Machine-learning estimates, not calculations

We ran ML-HSE06 on a complex of C substituting for O and Ti substituting for Si in orthorhombic Si2N2O (remark: shallow levels aren't counted) and found that its E(-2/-3) − E_VBM is 6.51 eV.

When a single C atom replacing O directly beside a single Fe atom replacing Ga in beta-Ga2O3 is calculated with ML-estimated HSE06 (remark: shallow levels aren't counted), the position of the 0/-1 level above the VBM is 3.59 eV.

We ran ML-predicted HSE06 on B in place of one Zn atom next to Re replacing a Zn atom in zinc-blende ZnS (remark: shallow levels aren't counted) and found that its ε(+1/0) − E_V is 2.51 eV.

We ran estimated HSE06 on substitutional Na on the Hf site in the first coordination shell of one Ta atom in place of a host Hf atom in monoclinic HfO2 (remark: shallow levels aren't counted) and found that its 0/-2 level relative to the VBM is 1.39 eV.

When Ta on Zr's site next to W on Hf's site in Hf0.5Zr0.5O2 in hafnia's polar orthorhombic form, with Hf and Zr in alternate (001) planes is calculated with surrogate HSE06 (remark: shallow levels aren't counted), the -3/-4 ionization level above the VBM is 5.39 eV.

When the F_i-N_i pair in fluorite CaF2 is calculated with ML-HSE06 (remark: shallow levels aren't counted), the -1/-2 charge-state transition energy above the VBM is 4.95 eV.

When a single Ta atom replacing W and Ca substituting for W side by side in 2H-WSe2 (space group P63/mmc) is calculated with estimated HSE06 (remark: shallow levels aren't counted), the transition level for -2/-3 relative to the VBM is 1.26 eV.

When interstitial Be and a single Ba atom replacing Al side by side in w-AlN is calculated with ML-predicted HSE06 (remark: shallow levels aren't counted), the transition level above valence band (+1/-1) is 4.64 eV.

When W on La's site next to interstitial H in hexagonal La2O3 is calculated with ML-predicted HSE06 (remark: shallow levels aren't counted), the transition level above valence band (+1/0) is 3.47 eV.

We ran ML-estimated HSE06 on a vacancy of Ga next to a vacancy of Ga in hexagonal GaN (remark: shallow levels aren't counted) and found that its transition level above valence band (+1/0) is 0.5 eV.

We ran estimated HSE06 on Ag on Zn's site next to interstitial Cu in B4 ZnO (remark: shallow levels aren't counted) and found that its +1/0 thermodynamic level (from VBM) is 1.39 eV.

When the Cl_O-Zn_Sn pair in rutile SnO2 is calculated with ML-predicted HSE06 (remark: shallow levels aren't counted), the ε(0/-1) above the valence band maximum is 1.17 eV.

When the Ag_Y substitutional defect as a nearest neighbour of a single Se atom replacing O in C-type Y2O3 is calculated with ML-predicted HSE06 (remark: shallow levels aren't counted), the -1/-2 ionization level above the VBM is 2.32 eV.

When antimony on the indium site paired with silicon at an oxygen site in InGaZnO4 (space group P2/m) (an ordered alloy) is calculated with surrogate HSE06 (remark: shallow levels aren't counted), the (+6/+4) level measured from the valence band maximum is 1.06 eV.

We ran estimated HSE06 on Lu substituting for Al immediately neighbouring substitutional C on the O site in α-Al2O3 (remark: shallow levels aren't counted) and found that its thermodynamic +2/+1 level above the valence band is 3.02 eV.

We ran surrogate HSE06 on a C atom at an interstitial site beside a Li atom occupying a Mg site in MgO (space group Fm-3m) (remark: shallow levels aren't counted) and found that its transition level above valence band (+1/0) is 3.02 eV.

We ran ML-estimated HSE06 on the Mg_Zr-W_Zr pair in m-ZrO2 (remark: shallow levels aren't counted) and found that its (+2/0) level measured from the valence band maximum is 0.98 eV.

We ran ML-predicted HSE06 on the nearest-neighbour pair of substitutional K on the Ga site and Zn substituting for Ga in CuAu-I ordered InGaAs2 (space group P-4m2) (an ordered alloy) (remark: shallow levels aren't counted) and found that its ε(0/-1) referenced to the valence band edge is 0.17 eV.

We ran ML-HSE06 on a single Sr vacancy in the first coordination shell of Y occupying one Ti site in tetragonal SrTiO3 (space group I4/mcm) (remark: shallow levels aren't counted) and found that its transition level above valence band (-1/-3) is 0.76 eV.

We ran ML-HSE06 on F on C's site next to Ti on C's site in 4H-SiC (space group P63mc) (remark: shallow levels aren't counted) and found that its E(0/-1) − E_VBM is 2.85 eV.

When Y on Si's site next to interstitial Fe in α-quartz SiO2 (space group P3221) is calculated with surrogate HSE06 (remark: shallow levels aren't counted), the thermodynamic +2/+1 level above the valence band is 0.24 eV.

When F on the Sb sublattice directly beside F at a site normally held by Sb in zinc-blende GaSb (space group F-43m) is calculated with estimated HSE06 (remark: shallow levels aren't counted), the transition level above valence band (+2/0) is 0.23 eV.

We ran ML-estimated HSE06 on a nearest-neighbor pair of a chlorine interstitial and substitutional beryllium on the germanium sublattice in alpha-quartz GeO2 (space group P3121) (remark: shallow levels aren't counted) and found that its transition level above valence band (+1/0) is 1.52 eV.

When Se on S's site next to Sr on Mo's site in 2H-MoS2 is calculated with ML-estimated HSE06 (remark: shallow levels aren't counted), the -1/-2 charge-state transition energy above the VBM is 0.74 eV.

We ran ML-HSE06 on Be on B's site next to La on B's site in h-BN (remark: shallow levels aren't counted) and found that its location of ε(+2/+1) above the valence band edge is 0.13 eV.

When Fe on Ga's site next to Ge on Ga's site in cubic GaAs is calculated with ML-estimated HSE06 (remark: shallow levels aren't counted), the thermodynamic +1/0 level above the valence band is 0.21 eV.

When a nearest-neighbor pair of W at a Ti site and Al in place of one Ti atom in rutile TiO2 is calculated with estimated HSE06 (remark: shallow levels aren't counted), the location of ε(0/-1) above the valence band edge is 3.16 eV.

When substitutional O on the C site with an extra Cl atom between lattice sites as its nearest neighbour in cubic diamond (C) is calculated with ML-HSE06 (remark: shallow levels aren't counted), the position of the 0/-1 level above the VBM is 3.28 eV.

We ran ML-predicted HSE06 on an interstitial Fe atom as a nearest neighbour of one Fe atom in an interstitial position in beta-Si3N4 (space group P63/m) (remark: shallow levels aren't counted) and found that its position of the +1/0 level above the VBM is 3.1 eV.

We ran surrogate HSE06 on Re at a site normally held by Zn paired with a vacancy on the Te sublattice at nearest-neighbour distance in zinc-blende ZnTe (remark: shallow levels aren't counted) and found that its position of the 0/-1 level above the VBM is 1.78 eV.

When P on the S sublattice adjacent to F at an interstitial site in bulk 2H-WS2 is calculated with ML-predicted HSE06 (remark: shallow levels aren't counted), the 0/-1 level, VBM-referenced is 0.2 eV.